Estimates for ideal, clean interfaces

ML-r2SCAN+rVV10 run on Pt(001) on KBr(001) (rock salt structure) (remark: this method failed a lab check: a work of adhesion's change between two substrates) finished: interfacial work of separation = 0.67 J m⁻²
ML-r2SCAN+rVV10 run on ytterbium(111) with a LiZn(111) overlayer finished: interfacial work of separation = 1.29 J m⁻²
ML-r2SCAN+rVV10 run on lead(II) oxide (100) with a ditantalum nitride (0001) overlayer (remark: this method failed a lab check: work of separation) finished: interfacial work of separation = 1.09 J m⁻²
ML-r2SCAN+rVV10 run on hafnium monosilicide (210) with a hafnium digermanide (010) overlayer finished: interfacial work of separation = 2.86 J m⁻²
ML-r2SCAN+rVV10 run on TbNiSb(110) with a La2BiO2(103) overlayer (remark: this method failed a lab check: work of separation) finished: interfacial work of separation = 1.37 J m⁻²
ML-r2SCAN+rVV10 run on lutetium(10-11) with a ruthenium(0001) overlayer finished: interfacial work of separation = 4.17 J m⁻²
ML-r2SCAN+rVV10 run on copper(110) with a lanthanum monosulfide (100) overlayer finished: interfacial work of separation = 1.69 J m⁻²
ML-r2SCAN+rVV10 run on P4/nmm TmOI(001) on I-4 Cu2ZnSnS4(100) finished: interfacial work of separation = 0.19 J m⁻²
ML-r2SCAN+rVV10 run on Ccce AuSn4(001) on P63/mmc NiSb(0001) finished: interfacial work of separation = 2.78 J m⁻²
ML-r2SCAN+rVV10 run on indium(001) with a niobium diarsenide (10-1) overlayer finished: interfacial work of separation = 1.37 J m⁻²
ML-r2SCAN+rVV10 run on Pnma Nb2C(100) on Immm V3B4(001) finished: interfacial work of separation = 4.8 J m⁻²
ML-r2SCAN+rVV10 run on P63/mmc Cd(10-10) on I-42d CuInTe2(103) (remark: this method failed a lab check: work of separation) finished: interfacial work of separation = 0.93 J m⁻²
ML-r2SCAN+rVV10 run on titanium cobalt antimonide (110) with a copper indium diselenide (101) overlayer finished: interfacial work of separation = 1.57 J m⁻²
ML-r2SCAN+rVV10 run on LaRh2(100) with a cobalt monogermanide (001) overlayer finished: interfacial work of separation = 3.29 J m⁻²
ML-r2SCAN+rVV10 run on cubic cadmium selenide (111)A with a Ni2In3(0001) overlayer (remark: this method failed a lab check: work of separation) finished: interfacial work of separation = 1.54 J m⁻²
ML-r2SCAN+rVV10 run on indium fluoride (01-12) with a RbO(011) overlayer finished: interfacial work of separation = 0.63 J m⁻²
ML-r2SCAN+rVV10 run on nickel monosilicide (001) with a TbHg(100) overlayer finished: interfacial work of separation = 3.5 J m⁻²
ML-r2SCAN+rVV10 run on Fm-3m InTe(111) on P63mc MoN(11-20) finished: interfacial work of separation = 1.75 J m⁻²
ML-r2SCAN+rVV10 run on PaIr3(100) with an iridium oxide (110) overlayer finished: interfacial work of separation = 3.85 J m⁻²
ML-r2SCAN+rVV10 run on Im-3m Li(100) on I4/m Nb4N5(001) finished: interfacial work of separation = 2.03 J m⁻²
ML-r2SCAN+rVV10 run on strontium metasilicate (10-1) with a dysprosium dihydride (111) overlayer (remark: this method failed a lab check: work of separation) finished: interfacial work of separation = 0.83 J m⁻²
ML-r2SCAN+rVV10 run on Pm-3n V3Ge(110) on P-62m Yb3Si5(10-11) finished: interfacial work of separation = 4.32 J m⁻²
ML-r2SCAN+rVV10 run on rhombohedral alumina(01-12) with a pentavanadium trisilicide (101) overlayer (remark: this method failed a lab check: work of separation) finished: interfacial work of separation = 2.13 J m⁻²
ML-r2SCAN+rVV10 run on zinc-blende boron nitride (110) with a zinc selenide (110) overlayer finished: interfacial work of separation = 0.29 J m⁻²